Machine-learning estimates for materials that may not exist (not simulated directly)

At the ML-HSE06 with spin–orbit coupling level, the junction between In0.1875Ga0.8125As and In0.625Al0.3125Ga0.0625P, pseudomorphic on GaAs(001) (remark: this method failed a lab check) shows a conduction band discontinuity ΔEc (positive if higher in In0.625Al0.3125Ga0.0625P) of 0.5 eV.